Estimates from a network trained on simulations for known or invented materials:

We ran ML-r²SCAN with HSE06's shift on amorphous Ga2Te3 (remark: a learned potential made the glass; this method failed a lab check) and found that its predicted Tauc bandgap Eg is 0.97 eV.
We ran ML-r²SCAN on tetragonal HfAg3HgPtF14 [I4/mmm, #139] and found that its modulus of rigidity (G) is 14.1 GPa.
We ran ML-GW (G₀W₀@r²SCAN) on triclinic Hg4As3PSe12 [P-1, #2] and found that its predicted band gap is 1.99 eV.
When monoclinic thorium(IV) selenite [P21/c, #14] is calculated with ML-r²SCAN+U and HSE06, the low-frequency dielectric constant is 11.9.
When hexagonal CrZn6Ge6 (0001) [P6/mmm, #191] is calculated with ML-RPBE, the OH adsorption energy (RPBE) is -0.01 eV.
When tetragonal TiTa2O6 [P42/mnm, #136] is calculated with ML-r²SCAN+U, with HSE06's ε∞, the low-frequency dielectric constant is 33.4.
We ran ML-r²SCAN+rVV10 with HSE06 band edges on a missing Te atom in rhombohedral As2Te2S [R-3m, #166] (growth conditions giving the lowest defect formation energy) (remark: further charges may be stable) and found that its energy of defect formation with the Fermi level at the gap centre is 1.06 eV.
When monoclinic Pd8Ge2Te [C2/m, #12] is calculated with ML-r²SCAN, the modulus of rigidity (G) is 30.5 GPa.
We ran ML-PBEsol+SOC on LaNiP2 [I4/mmm] and found that its electron-phonon resistivity at 300 K is 54 μΩ cm.
We ran ML-r²SCAN+rVV10 on monoclinic NaSb [P21/c, #14] and found that its bulk modulus is 22.5 GPa.
We ran ML-r²SCAN on amorphous Hf–Zr–Mg–O (17.4 at.% Hf, 13.2 at.% Zr, 4.2 at.% Mg and 65.3 at.% O) (remark: a learned potential made the glass) and found that its static dielectric constant is 20.5.
We ran ML-r²SCAN+rVV10 with HSE06 band edges on Te on Cd's site in MgCd3Te4 [Amm2] (remark: further charges may be stable) and found that its (0/-1) acceptor level above the valence band is 1.44 eV.